Values estimated by a neural network for possibly hypothetical materials:

Within ML-r2SCAN+rVV10, Ga₅P₃Te₃ [#8] is found to have an estimated band-gap energy of 0.46 eV.

the Au-Ir compound Au₅Ir₄ [#139] was studied in ML-r²SCAN, where its estimated band-gap energy equals 0.00 eV.

the nickel indium tin sulfide Ni₃InSnS₂ [#166] was studied in ML-r²SCAN, where its estimated band-gap energy equals 0.00 eV.

Within ML-r²SCAN, LaCo2AuN [P2/m] is found to have an estimated band-gap energy of 0.00 eV.

Within ML-r²SCAN, the Ho-Sc-Ga-Ni compound Ho₂ScGa₂Ni [#14] (remark: 4f levels left out) is found to have an estimated band-gap energy of 0.00 eV.

Within ML-r2SCAN+rVV10, K₂MnSe₂Te [#123] is found to have an estimated band-gap energy of 0.00 eV.

Within ML-r²SCAN, the rhodium platinum nitride Rh₂PtN₂ [#9] is found to have an estimated band-gap energy of 0.00 eV.

Within ML-r²SCAN, the Y-Ni-Cu compound YNi₃Cu₂ [#191] is found to have an estimated band-gap energy of 0.00 eV.

Within ML-r2SCAN+rVV10, C15H7MgO3 [P21] is found to have an estimated band-gap energy of 2.07 eV.

Within ML-r2SCAN+rVV10, La3TiBrNCl4 [C2/m] is found to have an estimated band-gap energy of 0.00 eV.

Within ML-r²SCAN, the cesium calcium lanthanum oxide Cs₁₄Ca₂₁La₆O₂₈ [#17] is found to have an estimated band-gap energy of 0.00 eV.

Within ML-r²SCAN, GeHfO₈Sr₄ [#5] is found to have an estimated band-gap energy of 4.29 eV.

the Co-Ru compound CoRu₄ [#87] was studied in ML-r²SCAN, where its estimated band-gap energy equals 0.00 eV.

Within ML-r²SCAN, the calcium iridium silicide Ca₃Ir₄Si₄ [#217] is found to have an estimated band-gap energy of 0.00 eV.

Within ML-r²SCAN, Ga2Fe2SiGe2 [R3m] is found to have an estimated band-gap energy of 0.00 eV.

Within ML-r2SCAN+rVV10, the Y-Mo-Ru compound Y₂MoRu₃ [#166] is found to have an estimated band-gap energy of 0.00 eV.

Within ML-r²SCAN, the Th-U-Sn compound Th₂USn₄ [#122] is found to have an estimated band-gap energy of 0.00 eV.

Li6RhH8 [Fm-3m] was studied in ML-r²SCAN, where its estimated band-gap energy equals 0.00 eV.

Within ML-r²SCAN, the lanthanum gold silicide La₃AuSi₃ [#44] is found to have an estimated band-gap energy of 0.00 eV.

the Zn-Sc-Ga compound Zn₅Sc₄Ga [#123] was studied in ML-r²SCAN, where its estimated band-gap energy equals 0.00 eV.

Within ML-r²SCAN, the Zr-Ni-Pd compound ZrNiPd [#12] is found to have an estimated band-gap energy of 0.00 eV.

In6AsP5 [C222] was studied in ML-TASK, where its estimated band-gap energy equals 1.52 eV.

Within ML-r²SCAN, the magnesium cadmium arsenide MgCdAs₄ [#17] is found to have an estimated band-gap energy of 1.19 eV.

Sr2Pd [R-3m] was studied in ML-r²SCAN, where its estimated band-gap energy equals 0.00 eV.

Li₂O₆SbTa [#148] was studied in ML-r²SCAN, where its estimated band-gap energy equals 4.04 eV.

BaRuAl4 [Pmma] was studied in ML-r²SCAN, where its estimated band-gap energy equals 0.00 eV.

the yttrium vanadium oxide Y₃VO₆ [#206] was studied in ML-r2SCAN+U, where its estimated band-gap energy equals 1.60 eV.

As₃BInLa [#2] was studied in ML-r²SCAN, where its estimated band-gap energy equals 0.26 eV.

La6MgV6O16 [R-3m] was studied in ML-r2SCAN+U, where its estimated band-gap energy equals 1.58 eV.

the bismuth telluride BiTe₂ [#205] was studied in ML-r2SCAN+rVV10, where its estimated band-gap energy equals 0.00 eV.

the ruthenium gallium antimonide Ru₆Ga₅Sb [#71] was studied in ML-r²SCAN, where its estimated band-gap energy equals 0.00 eV.

Within ML-r²SCAN, the rubidium sodium lutetium fluoride Rb₂NaLuF₆ [#28] is found to have an estimated band-gap energy of 6.87 eV.